# Neural-network predictions for real and hypothetical materials

Compound & Space group & Functional & Result \\
\hline
AlFeSm$_3$S$_7$ & P6$_3$, no. 173 & ML-r2SCAN and HSE06 & ion-clamped dielectric constant 6.17 \\
Mg$_3$Se$_2$S & P6$_3$/mmc, no. 194 & ML-r2SCAN and r2SCAN+rVV10 & ion-clamped dielectric constant 5.49 \\
SnGe2C3F24 & P3 & ML-DFT (r2SCAN) & ion-clamped dielectric constant 1.91 \\
Rh$_2$CdAl$_2$Sr$_3$O$_{10}$ & Cmc2$_1$, no. 36 & ML-hybrid DFT (HSE06) & ion-clamped dielectric constant 4.05 \\
Mo$_2$ErLiO$_8$ & P2/c, no. 13 & ML-DFT (r2SCAN) & ion-clamped dielectric constant 4.25 \\
SnCd$_2$GeN$_4$ & Pc, no. 7 & ML-DFT (r2SCAN) & ion-clamped dielectric constant 7.07 \\
Ba$_2$CO$_4$ & Pnma, no. 62 & ML-DFT (r2SCAN) & electronic contribution to the dielectric constant from r2SCAN 3.25 \\
K2GaSnF8 & P3 & ML-hybrid DFT (HSE06) & ion-clamped dielectric constant 2.16 \\